crystal  symmetry  method  Abbe no.
ZrLi₂GeO₄  No. 31  ML-r2SCAN+U shifted to the HSE06 gap  18.2
SrCoSe₂O₆  No. 62  ML-r2SCAN+U shifted to the HSE06 gap  36.2
VBrF₂  No. 141  ML-r2SCAN+U shifted to the HSE06 gap  16.6
PbNa₆Cl₈  No. 148  ML-r2SCAN+rVV10 shifted to the HSE06 gap  30.9
NbFeO₂F₄  No. 7  ML-r2SCAN+U shifted to the HSE06 gap  24.5
Cs₂Rb₃Cl₃F₂  No. 139  ML-r2SCAN+rVV10 shifted to the HSE06 gap  56.3
Ag₂Cd₃Pu₃Cl₂₀  No. 1  ML-r2SCAN+rVV10 shifted to the HSE06 gap  10.1
CsAg(NO3)2  C2/c  ML-r2SCAN shifted to the HSE06 gap  35.6
Ag2ZrF6  P42/mnm  ML-r2SCAN shifted to the HSE06 gap  54.2
InNaP₂O₇  No. 2  ML-r2SCAN shifted to the HSE06 gap  72
NiBaLi₂F₆  No. 146  ML-r2SCAN+U shifted to the HSE06 gap  85
UMgBa₂O₆  No. 14  ML-r2SCAN shifted to the HSE06 gap  34.0
LuCsO₂  No. 166  ML-r2SCAN shifted to the HSE06 gap  37.6
NaKGeCF₆  No. 123  ML-r2SCAN+U shifted to the HSE06 gap  46.4
Ga₂SrAs₂O₇  No. 2  ML-r2SCAN shifted to the HSE06 gap  36.4
BaNi(SeO4)2  R-3  ML-r2SCAN+U shifted to the HSE06 gap  45.6
LaSb3S6  C2  ML-r2SCAN shifted to the HSE06 gap  7.0
Ag₃TaI₂Br₃Cl₃  No. 35  ML-r2SCAN shifted to the HSE06 gap  7.4
H26AuC29N6Cl7  P-1  ML-r2SCAN shifted to the HSE06 gap + spin-orbit coupling  10.8
Rh₂BaF₈  No. 5  ML-r2SCAN shifted to the HSE06 gap  14.5
Cu₂RbI₃  No. 62  ML-r2SCAN+rVV10 shifted to the HSE06 gap  19.5
strontium zinc oxide  No. 166  ML-r2SCAN shifted to the HSE06 gap  31.7
ErWO4Cl  C2/m  ML-r2SCAN shifted to the HSE06 gap  35.7
Cs4SrU3O12  Im-3m  ML-r2SCAN shifted to the HSE06 gap  24.1